Values estimated by a neural network for materials that may not exist.

With ML-DFT-r2SCAN, we obtain for Y2Ni2Cd (space group P4/mbm) a plasma frequency of 3.79 eV.

With ML-DFT-r2SCAN, we obtain for GdAl2Po2O2 (space group P312) (T = 300 K) a lattice thermal conductivity κ_pure of isotopically pure material of 4.0 W m⁻¹ K⁻¹.

With ML-DFT-r2SCAN, we obtain for CaPd4Ag (space group F-43m) a shear modulus G of 44.1 GPa.

With ML-DFT-HSE06, we obtain for Se0.66Ge0.18Si0.16 glass (remark: a learned potential made the glass) an estimated band gap Eg excluding band-tail states of 2.45 eV.